Q: What does ML-r²SCAN give for the (1 0 -2) facet of Ra3B6S11F2 (P2_1)?
A: The surface energy is 0.31 J/m².

Q: What does ML-r²SCAN+rVV10 give for amorphous C52N15Si27B6 at 2.788 g/cm³ (remark: a learned potential made the glass)?
A: The Young's modulus is 279 GPa.

Q: What does ML-HSE06 give for BaIrO4 (Pnma)?
A: The predicted band gap is 1.54 eV.

Q: What does ML-r²SCAN give for the (20-1) surface of Y3PdGe3 (C2/m)?
A: The surface energy is 0.97 J/m².